Learned estimates of DFT results for possibly hypothetical materials (not first-principles results).

We ran ML-r2SCAN on a crystalline Os/a-HfSiO4 gate stack (remark: a learned potential made the glass; this method failed a lab check) and found that its effective work function is 4.95 eV.
We ran ML-r2SCAN on a Sn3Ir/a-SiO2 gate stack (remark: a learned potential made the glass; this method failed a lab check) and found that its effective work function is 4.18 eV.
When largely disordered Ti3Sc on amorphous HfO2 is calculated with ML-r2SCAN (remark: a learned potential made the glass; this method failed a lab check), the effective work function is 3.51 eV.
We ran ML-r2SCAN on Mg3Ta on amorphous ZrO2 (remark: a learned potential made the glass; this method failed a lab check) and found that its effective work function is 3.52 eV.
When a W3Cd/a-ZrO2 gate stack, with 7 O/nm² at the interface is calculated with ML-r2SCAN (remark: a learned potential made the glass; this method failed a lab check), the effective work function is 4.49 eV.
When a Be3Sb/a-HfO2 gate stack is calculated with ML-r2SCAN (remark: a learned potential made the glass; this method failed a lab check), the effective work function is 3.43 eV.
When a HfOs/a-HfSiO4 gate stack is calculated with ML-r2SCAN (remark: a learned potential made the glass; this method failed a lab check), the effective work function is 4.05 eV.
When crystalline MoNb on amorphous SiO2 is calculated with ML-r2SCAN (remark: a learned potential made the glass; this method failed a lab check), the effective work function is 4.05 eV.
We ran ML-r2SCAN on a ScZr/a-ZrO2 gate stack (remark: a learned potential made the glass; this method failed a lab check) and found that its effective work function is 3.63 eV.
We ran ML-r2SCAN on a crystalline OsN/a-Al2O3 gate stack, with 4.5 O/nm² at the interface (remark: a learned potential made the glass; this method failed a lab check) and found that its effective work function is 5.50 eV.
When crystalline Zr3MoC4 on amorphous ZrO2 with 7 O/nm² between them is calculated with ML-r2SCAN (remark: a learned potential made the glass; this method failed a lab check), the effective work function is 3.81 eV.
When a crystalline FeW/a-ZrO2 gate stack is calculated with ML-r2SCAN (remark: a learned potential made the glass; this method failed a lab check), the effective work function is 4.05 eV.
When crystalline V3WN4 on amorphous Al2O3 with 4.5 O/nm² between them is calculated with ML-r2SCAN (remark: a learned potential made the glass; this method failed a lab check), the effective work function is 5.46 eV.
We ran ML-r2SCAN on a Mn3Pd/a-Al2O3 gate stack (remark: a learned potential made the glass; this method failed a lab check) and found that its effective work function is 4.46 eV.
When Pd3W on amorphous ZrO2 is calculated with ML-r2SCAN (remark: a learned potential made the glass; this method failed a lab check), the effective work function is 4.48 eV.
When V3W on amorphous HfO2 is calculated with ML-r2SCAN (remark: a learned potential made the glass; this method failed a lab check), the effective work function is 3.77 eV.